Estimates, from a fitted model

# ML-estimated coefficient of thermal conductivity [W m⁻¹ K⁻¹]
TePI3F6 = 0.8
As₂HgSe₄ = 0.70
Ir₀.₂₆₈Cr₀.₄₀₂S₂ = 4.5
Bi₃F₅Pb₂Se₆Sr₂ = 0.77
CeOPSe₂ = 1.2
As₅GaMg₆ = 2.6
Ca₃HgP₄Sn = 1.3
Ge3Ga4 = 4.4
CuBiSI2 = 0.57
AgLaTe₂ = 0.9
CaGeN₂ = 13
Dy₂Ga₂O₇Sr (I4/mmm) = 3.1
AsSTa (P2₁/m) = 5.2
N₈Si₅Sr₂ = 9
Cd₂F₂GeO₂ (I4/mmm) = 1.6
Ba₂Cu₂O₁₁Tb₂Ti₂ = 3.0
CaCu₂Mo₂O₁₁Zr = 1.9
N₃NdW = 5.8
GeRh₂Sm = 18
Bi4C3 = 6.3
CdCl₂STi = 1.2
ordered K₁.₅Na₁.₅AgSe₁.₅S₀.₅ = 0.9
BaMnS₃ (P6₃/mmc) = 1.0
GeS₅Y₂ = 1.9